Crystal, Space group, Method, Hole mass [m_e]
Al3 O16 Pb1 Sc3 Si3, "I-4, No. 82", ML-r²SCAN+rVV10, 5